Estimates, from a fitted model

# ML-estimated bulk modulus [gigapascals]
CuSi3Sr2 | 64
Ru5Ca12O21 | 130
Co3LaO6 | 150
MnHf3C2 | 190
Ga2GeO5 | 130
BaKF3 (space group Pm-3m) | 40
HoH6S2BrO9 | 31
CoH2O5W | 73
Sc3Te5 | 41
TmCo2B2Rh | 230
Cd2LaSb2 | 49
F3.61Sc0.39Zr0.4 (space group Pm-3m) | 49
Ca3.18Gd0.82Bi3 | 41
Re0.9Mo0.1C | 410
Bi2Sn3Fe4Mg3O18 | 160
ScHCl2 | 29
Ag2BeF4 | 50
Sr2NbFeO6 | 160
Co2GeC | 190
LaAgO3F | 90
Zr1.44Ni2Sn1.56 | 140
Cr0.15Mn0.85AlPd2 | 140
Ba0.67Y0.33FeO2.833 | 140
Tb0.75Dy1.25O3 (space group Ia-3) | 150
Fe11Sr3Si11 | 130
Cu5Al8 (space group I-43m) | 110
Mg6CdFe3F20 | 100
IrS2O8 | 35
Bi2Zn2Dy | 51
IrTi2Zr2Sr2O12 | 150
EuPd3B0.3168Zr0.0032 | 130
Rb2.98K0.02NbO8 (space group I-42m) | 31